Task: estimate the ML-r2SCAN+rVV10 result for hexagonal Bi3Ba4 in P-6m2.
Answer: shear sound velocity 1.44 km s⁻¹

Task: estimate the ML-r2SCAN meta-GGA result for orthorhombic zirconium oxyphosphate (Zr2O(PO4)2) in Cmce.
Answer: estimated V(dE_g/dV) -4.98 eV